We used a machine-learned model to estimate what the named method would give for every value below; these are not calculations or measurements. Some random noise has been added.

The ML-predicted HSE06 result for the binding energy (cost of moving the two defects far apart, all species neutral) of one Li atom in place of a host Mg atom directly beside an extra Zn atom between lattice sites in rock-salt MgO is 6.9 eV.
For one Sb atom in place of a host Cd atom and Li at an interstitial site on neighbouring sites in zinc-blende CdTe, we find the ML-predicted HSE06 neutral-state binding energy to be about 0.6 eV.
In ML-predicted HSE06, the defect-defect binding energy associated with the nearest-neighbour pair of one Y atom in place of a host Hf atom and an interstitial Cu atom in monoclinic HfO2 (remark: all defects neutral) is 4.9 eV.
With exchange and correlation described by ML-predicted HSE06, the pair dissociation energy (energy needed to split the neutral pair into isolated neutral defects) for a complex of an extra Na atom between lattice sites and Si substituting for Te at nearest-neighbour separation in zinc-blende ZnTe is about 1.9 eV.
For a system consisting of C (Fd-3m) containing substitutional W on the C site and Cd at a site normally held by C as nearest neighbours (remark: all defects neutral), the ML-predicted HSE06 pairwise binding energy is 1.3 eV.
This section concerns P occupying one C site with Br at a site normally held by C as its nearest neighbour in 4H-SiC (remark: all defects neutral), whose pairwise binding energy in ML-predicted HSE06 is 0.9 eV.
Based on ML-predicted HSE06, the association energy (energy released on pairing, with all species neutral) for a defect pair in zinc-blende InP with the Hf-on-In substitution next to a single Pd atom replacing In is estimated at 0.5 eV.
Note on the Te_O substitutional defect with P occupying one Cu site as its nearest neighbour in Cu2O (Pn-3m): binding energy (neutral pair relative to its separate neutral parts, positive if bound) with ML-predicted HSE06 is about 0.6 eV.
Using ML-predicted HSE06, we find that the pairwise binding energy for vanadium on the In sublattice with one Bi atom in place of a host In atom as its nearest neighbour in bixbyite In2O3 (remark: all defects neutral) is 1.0 eV.
For the 1NN complex of Co at an interstitial site with substitutional Cl on the O site in bixbyite Y2O3 (remark: all defects neutral), the pair binding energy expected from ML-predicted HSE06 is 0.2 eV.
Here the defect-pair binding energy (all species neutral, positive for attraction) for Sb substituting for B directly beside Bi at a site normally held by N in bulk hexagonal BN is given by ML-predicted HSE06 as 2.7 eV.
In the ML-predicted HSE06 description of Ru on the Ga sublattice and Mg at a site normally held by Ga in adjacent positions in the GaP lattice, the neutral complex binding energy is about 0.5 eV.
We consider C occupying one O site in the first coordination shell of the Y_Cu substitutional defect in cuprite Cu2O, for which the ML-predicted HSE06 neutral-state binding energy is about 0.71 eV.
The binding energy (neutral pair relative to its separate neutral parts, positive if bound) that ML-predicted HSE06 assigns to one As atom in place of a host Ga atom immediately neighbouring As on the N sublattice in GaN is about 1.16 eV.
We report the ML-predicted HSE06 binding energy (cost of moving the two defects far apart, all species neutral) for the nearest-neighbour pair of F on the O sublattice and one Cd atom in place of a host Sc atom in Sc2O3 as 4.7 eV.
This section concerns the 1NN complex of an interstitial Li atom with the V_Cu defect in Cu2O (remark: all defects neutral), whose pairwise binding energy in ML-predicted HSE06 is 3.6 eV.
The pairwise binding energy that ML-predicted HSE06 assigns to a pair of adjacent defects in GaAs (F-43m) comprising the Ti_Ga substitutional defect and the B-on-Ga substitution (remark: all defects neutral) is about 0.4 eV.
Note on one P atom in place of a host O atom immediately neighbouring interstitial Au in BeO (P63mc): complex binding energy (sum of the two neutral formation energies minus that of the neutral pair) with ML-predicted HSE06 is about 2.3 eV.
